These calculated values have been blurred a little, so none is exact

At the approximate r²SCAN level, interstitial Hf (Hf_i) diffusion in anatase TiO2 (charge state +4) shows a 3D migration barrier of 1.85 eV.
At the approximate HSE06 level, Al migration by the interstitial mechanism in InGaZnO4 (P2/m) (ordered crystalline, charge +3) (remark: r2SCAN's barrier changed by +0.46 eV from the smaller supercell to the larger, so it may not be converged in the cell's size; In r2SCAN a form with the displaced host atom further from the guest, or the host further rearranged, lies up to 0.2 eV below the lowest compact form) shows a migration barrier Em in the [0 1 0] direction of 1.4 eV.
At the approximate HSE06 level, a pair made of Nb incorporated on the Zr sublattice and Hf incorporated on the Zr sublattice in monoclinic ZrO2 (P21/c) shows a complex binding energy (energy cost of separating the pair) for neutral defects of 0.2 eV.
According to approximate HSE06, a silicon–oxygen divacancy in sinoite (Si2N2O) (remark: v_Si can rearrange into a lower defect) has a complex binding energy (energy cost of separating the pair) for Va_O^{0} + Va_Si^{1-} -> (Va_O–Va_Si)^{1-} of 3.42 eV.
According to approximate HSE06, Si on In's site next to a vacancy of P in zinc-blende InP (F-43m) has a complex binding energy (energy cost of separating the pair) for Si_In^{1+} + Va_P^{0} -> (Si_In–Va_P)^{1+} of -0.18 eV.
According to approximate r²SCAN, vacancy-assisted diffusion of substitutional Ga on Si sites in 4H-SiC (charge state -2, unpaired electrons: 3) (remark: The lowest form has the vacancy as far from the guest as the definition allows, so they may repel, and be kept together only by the definition; At the lowest form or the saddle a carrier is only weakly bound, and spreads over much of the supercell; If the spin changes on the way, to 1 unpaired electrons, the barrier in r2SCAN could be as low as 3.64 eV; If the spin changes on the way, to 1 unpaired electrons, the barrier in HSE06 could be as low as 3.52 eV) has a 2D migration barrier in the (0 0 1) plane of 3.69 eV.
According to approximate HSE06, a tellurium divacancy in zinc-blende ZnTe (remark: v_Te–v_Te can rearrange into a lower defect) has a charge-state transition level (4+/2+) referenced to the VBM of 0.88 eV.
At the approximate HSE06 level, a pair made of a vacant B site and O incorporated on the N sublattice in c-BN shows a complex binding energy (energy cost of separating the pair) for O_N^{1+} + Va_B^{0} -> (O_N–Va_B)^{1+} of 1.26 eV.
According to approximate r²SCAN, interstitial S (S_i) diffusion in rhombohedral LaAlO3 (charge state +2) has a migration barrier Em in the [1 2 -1] direction of 1.83 eV.
At the approximate HSE06 level, Mg on C's site next to interstitial C in C (Fd-3m) (remark: Mg_C–C_i(+1) has rearranged away from the named sites) shows a charge-state transition level (1+/1-) referenced to the VBM of 3.15 eV.
According to approximate HSE06, a pair made of an interstitial H atom and a vacant O site in MgO (Fm-3m) has a complex binding energy (energy cost of separating the pair) for Va_O^{2+} + H_i^{1+} -> (Va_O–H_i)^{3+} of -0.83 eV.
According to approximate HSE06, a pair made of Na incorporated on the Ca sublattice and La incorporated on the Ca sublattice in α-CaF2 (remark: the host may rearrange around La_Ca–Na_Ca(-2)) has a charge-state transition level (1-/2-) referenced to the VBM of 9.4 eV.
At the approximate r²SCAN level, interstitial Mn (Mn_i) diffusion in rhombohedral LiTaO3 (charge state +3, unpaired electrons: 4) shows a 2D migration barrier in the (0 0 1) plane of 1.81 eV.
According to approximate HSE06, a pair made of a vacant O site and P incorporated on the Si sublattice in zircon (ZrSiO4) has a complex binding energy (energy cost of separating the pair) for P_Si^{1+} + Va_O^{2+} -> (P_Si–Va_O)^{3+} of -0.94 eV.
At the approximate HSE06 level, a pair made of W incorporated on the Hf sublattice and Si incorporated on the Hf sublattice in HfZrO4 (Pc) (ordered mixed crystal) shows a complex binding energy (energy cost of separating the pair) for Si_Hf^{0} + W_Hf^{1-} -> (Si_Hf–W_Hf)^{1-} of 0.51 eV.
At the approximate HSE06 level, Zr on Si's site next to interstitial H in alpha-quartz SiO2 (P3221) shows a charge-state transition level (1+/1-) under the CBM of 2.24 eV.
At the approximate HSE06 level, F on N's site next to Ge on Ga's site in wurtzite GaN (P63mc) shows a complex binding energy (energy cost of separating the pair) for F_N^{0} + Ge_Ga^{1+} -> (F_N–Ge_Ga)^{1+} of 0.78 eV.
According to approximate HSE06, Hf on Al's site next to Si on Al's site in θ-Al2O3 (C2/m) has a complex binding energy (energy cost of separating the pair) for Hf_Al^{1-} + Si_Al^{0} -> (Hf_Al–Si_Al)^{1-} of 1.8 eV.
At the approximate HSE06 level, In incorporated on the Hf sublattice in HfO2 (Pca21) shows a charge-state transition level (0/1-) under the CBM of 5.57 eV.
At the approximate HSE06 level, a pair made of an interstitial H atom and K incorporated on the Sn sublattice in α-SnO (P4/nmm) shows a complex binding energy (energy cost of separating the pair) for K_Sn^{1-} + H_i^{1+} -> (K_Sn–H_i)^{0} of 0.87 eV.
At the approximate HSE06 level, a pair made of a vacant Si site and P incorporated on the Ge sublattice in zinc-blende SiGe (ordered mixed crystal) shows a charge-state transition level (1+/0) referenced to the VBM of 0.29 eV.
According to approximate HSE06, Cu on Zn's site next to interstitial Zn in wurtzite ZnO (P63mc) has a complex binding energy (energy cost of separating the pair) for n-type limit, EF = Ec of 2.45 eV.
According to approximate HSE06, interstitial Ta (Ta_i) diffusion in α-quartz GeO2 (charge state +2, unpaired electrons: 1) (remark: In r2SCAN a form with the displaced host atom further from the guest, or the host further rearranged, lies up to 0.3 eV below the lowest compact form) has a migration barrier Em in the [0 0 1] direction of 0.53 eV.
According to approximate r²SCAN, As migration by the interstitial mechanism in In2O3 (Ia-3) (bixbyite, charge +5) (remark: r2SCAN's barrier changed by -0.31 eV from the smaller supercell to the larger, so it may not be converged in the cell's size; In r2SCAN a form with the displaced host atom further from the guest, or the host further rearranged, lies up to 0.2 eV below the lowest compact form) has a 3D migration barrier of 1.95 eV.